# Predictions of a model fitted to DFT for real and hypothetical materials

| formula | space group | system | theory | remark | result |
|---|---|---|---|---|---|
| monoclinic Bi5B3N2O20 | P21/c, no. 14 | - | ML-r²SCAN, quasi-harmonic to first order | - | αV/3 at 300 K (r2SCAN) 10.2 ppm/°C |
| Nb7W | R-3m | - | ML-r2SCAN | - | predicted Eg 0.00 eV |
| amorphous Lu0.8Ga0.2O1.5 in contact with GaN | - | - | ML-r²SCAN with hybrid band edges | a learned potential made the glass; this method failed a lab check | conduction band offset (CBO, Lu0.8Ga0.2O1.5 relative to GaN) 1.16 eV |
| LiC (101) [Immm] deposited on LaGaO3 (100) [Pnma] | - | - | ML-r²SCAN+rVV10 with HSE06 band edges | - | VBO (LiC relative to LaGaO3) 0.31 eV |
| monoclinic Ca2(S2)F2 | C2/m, no. 12 | - | ML-r2SCAN | - | ε∞ 3.43 |
| amorphous Mo75Sr25 oxide | - | - | ML-r²SCAN with HSE06's shift | a learned potential made the glass; this method failed a lab check | predicted optical band gap Eg from the Tauc plot 4.20 eV |
| amorphous Ga16Sb5Se79 | - | - | ML-r2SCAN | a learned potential made the glass | ε(0) 12.7 |
| tetragonal Ag2MgSnSe4 | I-4, no. 82 | - | ML-r2SCAN | - | ε∞ 7.42 |
| rhombohedral TiAl8C7 | R-3m, no. 166 | (0001) slab | ML-RPBE | - | DFT (RPBE) adsorption energy for H* 0.04 eV |
| glassy 20B2O3·38.7SiO2·28GeO2·13.3Al2O3 | - | - | ML-r2SCAN | a learned potential made the glass | ε(0) 4.67 |
| non-crystalline Fe82Co10B4P4 | - | - | ML-r2SCAN | a learned potential made the glass; the modulus is about 15% above a fully relaxed glass's | Young's modulus E 149 GPa |
| amorphous Al58Ge42 oxynitride with 30% N | - | - | ML-r2SCAN | a learned potential made the glass | predicted electronic gap counting tail states 2.92 eV |